Estimates for ideal, clean interfaces

When the Mo(110)–HfGeO4(112) interface is calculated with ML-predicted r2SCAN+rVV10 (remark: this method failed a lab check: a work of adhesion's change between two substrates), the W_sep is 2.8 J/m².
We ran ML-predicted r2SCAN+rVV10 on LaRh2(111) on Pt2Si(101) and found that its W_sep is 2.9 J/m².
We ran ML-predicted r2SCAN+rVV10 on Pm-3m Ni3Si(110) on P41212 SiO2(101) (remark: this method failed a lab check: work of separation) and found that its W_sep is 2.5 J/m².
When Ge(100) on RbCl(100) is calculated with ML-predicted r2SCAN+rVV10, the W_sep is 0.3 J/m².
We ran ML-predicted r2SCAN+rVV10 on I4/mmm WSi2(001) on Fd-3m Ge(110) (remark: this method failed a lab check: work of separation) and found that its W_sep is 2.1 J/m².
We ran ML-predicted r2SCAN+rVV10 on Ag(100) on FeAl6(001) and found that its W_sep is 2.1 J/m².
When HfIr3(111) on TiO2(101) [P42/mnm] is calculated with ML-predicted r2SCAN+rVV10 (remark: this method failed a lab check: work of separation), the W_sep is 2.2 J/m².
We ran ML-predicted r2SCAN+rVV10 on Ta4AlC3(0001) on HfW2(110) and found that its W_sep is 4.9 J/m².
When SrTiN2(001) on trigonal Si3N4(10-10) is calculated with ML-predicted r2SCAN+rVV10, the W_sep is 2.3 J/m².
We ran ML-predicted r2SCAN+rVV10 on Pm-3n W(110) on P21/m Nb2Se3(10-1) and found that its W_sep is 2.1 J/m².
We ran ML-predicted r2SCAN+rVV10 on Fe3Al2Si4(010) on LiAlSi(110) (remark: this method failed a lab check: work of separation) and found that its W_sep is 2 J/m².
When TbAsO4(100) on CuGaSe2(110) is calculated with ML-predicted r2SCAN+rVV10, the W_sep is 0.5 J/m².